Rough figures, taken from calculations and perturbed at random.

With the approximate r2SCAN meta-GGA functional, the ΔE_seg (Si₀.₅Ge₀.₅ bulk → interface) for Tl in place of Ge or Si at the interface of Si0.5Ge0.5 on Si(001) (0.84×10¹⁴ per cm²) (remark: the alloy is an ordered stand-in) works out to about 0.1 eV.
Q: What is the approximate HSE06 hybrid DFT binding energy Eb (positive if bound) for neutral defects for Al on Hf's site next to Ba on Hf's site in monoclinic HfO2 (P21/c) (remark: the host may rearrange around Al_Hf–Ba_Hf(0); the host may rearrange around Ba_Hf(0))? A: 2.30 eV.
System: the O-vacancy pair (OP–VIn) in InP (remark: O_P–v_In(+2) can rearrange into a lower defect; O_P–v_In can rearrange into a lower defect; the host may rearrange around O_P–v_In(+2)); functional: approximate r2SCAN meta-GGA; (2+/0) level relative to the valence band maximum: about -0.3 eV.
The valence band lineup (PrScO₃ measured from TlF) that approximate r2SCAN+rVV10 with HSE06 band edges assigns to the Pnma PrScO₃(001)/Pbcm TlF(001) interface (remark: 4f levels left out) is about 0.32 eV.
Within approximate r2SCAN+rVV10 with HSE06 band edges, the φBp for P4/mmm NbRu(101) on Pm-3m Ca3PN(100) (remark: this method failed a lab check: a barrier's change between two metals on one substrate) comes to 0.7 eV.
Question: For the Ba₀.₅Sr₀.₅ZrO₃/PbZrO₃ heterojunction, coherently strained to (001)-oriented Ba₀.₅Sr₀.₅ZrO₃ (remark: this method failed a lab check: barrier for electrons), what is the conduction band lineup (PbZrO₃ measured from Ba₀.₅Sr₀.₅ZrO₃) in approximate dielectric-dependent hybrid + spin-orbit coupling? Answer: about -1.22 eV.
The approximate r2SCAN+rVV10 with HSE06 band edges number for the conduction band lineup (WS₂ measured from MoSeS) of a bilayer with WS₂ on top of MoSeS is 0.4 eV.
